Estimated by a model fitted to DFT

[surrogate HSE06] bixbyite In2O3, complex of S replacing an O atom and an Y atom occupying an In site: binding energy (positive if they attract) (S_O(+6) + Y_In(0) → S_O–Y_In(+6)) = 0.08 eV
[surrogate HSE06] monoclinic HfO2, B on Hf's site next to interstitial F: binding energy in the neutral charge state = 1.84 eV
[estimated HSE06] diamond, Fe interstitial next to Si occupying one C site: equilibrium binding energy at the valence band's top = 0.48 eV
[ML-predicted HSE06] wurtzite GaN (P63mc), single Sc atom replacing Ga and an extra Na atom between lattice sites side by side: binding energy associated with Sc_Ga(0) + Na_i(+1) → Sc_Ga–Na_i(+1) = 0.11 eV
[ML-predicted HSE06] bulk hexagonal BN, In_B-O_i complex: fixed-charge binding energy (q = +1) = 1.17 eV
[ML-predicted HSE06] 2H-MoS2, rhenium substituting for molybdenum next to tungsten substituting for molybdenum: binding energy (positive if they attract) (Re_Mo(+1) + W_Mo(0) → Re_Mo–W_Mo(+1)) = -0.19 eV
[ML-predicted HSE06] α-Al2O3, P on the O site paired with Sn on the Al site: energy released by the reaction P_O(+2) + Sn_Al(+1) → P_O–Sn_Al(+3) = -0.3 eV
[surrogate HSE06] In0.5Ga0.5As, with In and Ga in alternate (001) planes (the real alloy is mostly random), Cd on In's site next to F on As's site: fixed-charge binding energy (q = +1) = 1 eV
[surrogate r2SCAN] Si3N4 (P63/m), manganese migration by the interstitial mechanism, β-phase, charge +3: migration energy = 0.26 eV
[surrogate HSE06] quartz-type GeO2, extra Na atom between lattice sites as a nearest neighbour of the Hf_Ge substitutional defect (remark: shallow levels aren't counted): transition level above valence band (+1/-1) = 4.82 eV
[ML-predicted HSE06] 4H-SiC (P63mc), one Ti atom in place of a host C atom with O substituting for C as its nearest neighbour (remark: shallow levels aren't counted): thermodynamic charge transition level (+2/+1) from the valence band = 1.86 eV
[ML-predicted HSE06] wurtzite AlN, nearest-neighbour configuration of Y occupying one Al site and a single Mn atom replacing Al (remark: shallow levels aren't counted): thermodynamic +2/+1 level above the valence band = 0.66 eV
[estimated HSE06] zinc-blende AlAs (F-43m), nearest-neighbor pair of interstitial N and substitutional Re on the Al sublattice (remark: shallow levels aren't counted): (0/-1) level measured from the valence band maximum = 1.43 eV
[estimated HSE06] LiTaO3 (R3c), mobile interstitial W, q = 0, rhombohedral: migration barrier = 1.65 eV
[ML-estimated HSE] monoclinic ZrO2 (P21/c), interstitial Mn next to interstitial vanadium (V, which isn't a vacancy): E_b (positive if bound) for Mnᵢ³⁺ + vanadiumᵢ³⁺ → (Mnᵢ-vanadiumᵢ)⁶⁺ = -1.13 eV
[estimated HSE06] zinc-blende GaAs, Zn on Ga's site next to interstitial N: defect-pair binding energy for Zn_Ga(-1) + N_i(+1) → Zn_Ga–N_i(0) = 0.65 eV
[ML-predicted r2SCAN] ZnSe (F-43m), interstitial P, q = -1, zinc-blende: activation energy for migration = 0.81 eV
[estimated HSE06] hafnon (HfSiO4), complex of a Nb_Hf substitution and a H atom at an interstitial site: complex binding energy, Nb_Hf(+1) + H_i(+1) → Nb_Hf–H_i(+2) = -0.33 eV
[ML-HSE06] diamond cubic Si, one F atom in an interstitial position in the first coordination shell of Co at an interstitial site (remark: shallow levels aren't counted): +2/0 charge-state transition energy above the VBM = 0.26 eV
[surrogate HSE06] beta-Ga2O3, Cl substituting for O as a nearest neighbour of Cd at a site normally held by Ga (remark: shallow levels aren't counted): +2/+1 level relative to the VBM = 0.3 eV
[ML-estimated r2SCAN] CoSi2, substitutional O on the Co sublattice diffusing with a Co vacancy, fluorite-type: migration energy = 3.38 eV
[ML-predicted DFT-r2SCAN] YOF (R-3m), vanadium migration by the interstitial mechanism, rhombohedral, charge +2: migration barrier = 2.12 eV
[surrogate HSE06] SiGe, ordered as zinc blende (the real alloy is random), Si monovacancy immediately neighbouring Bi substituting for Ge (remark: shallow levels aren't counted): position of the +1/0 level above the VBM = 0.06 eV
[ML-predicted HSE06] zinc-blende InP, In vacancy paired with a Mn_i interstitial (remark: shallow levels aren't counted): transition level below conduction band (+1/0) = 1.25 eV
[ML-predicted HSE06] HfZrO4 (Pc), In at a Hf site beside substitutional Be on the Zr sublattice, an ordered alloy: binding energy (positive if they attract) (between neutral defects) = 1.22 eV
[ML-predicted HSE06] wurtzite ZnO (P63mc), O vacancy in the first coordination shell of the N interstitial: binding energy in the neutral charge state = 1.68 eV
[estimated r2SCAN] La2O3, Se(O) diffusing via V(O), q = 0, hexagonal: diffusion barrier = 2.9 eV
[surrogate HSE06] alpha-quartz SiO2 (P3221), Sr on the Si sublattice adjacent to a single Cu interstitial (remark: shallow levels aren't counted): E(-1/-3) − E_VBM = 7.44 eV
[ML-estimated r2SCAN] TiO2, mobile interstitial Mo carrying total charge +2, rutile: migration enthalpy = 1.74 eV
[ML-estimated r2SCAN] zircon, ZrSiO4, Cd interstitial [+2]: hopping barrier for long-range diffusion = 0.14 eV
[estimated HSE06] rutile SnO2 (P42/mnm), complex of I at an O site and a Mg atom occupying a Sn site: binding energy (attraction positive) for I_O(+2) + Mg_Sn(+1) → I_O–Mg_Sn(+3) = 3.27 eV
[ML-estimated HSE06] ZnTe (F-43m), interstitial Hf diffusion, zinc-blende, charge +3: migration barrier = 1.44 eV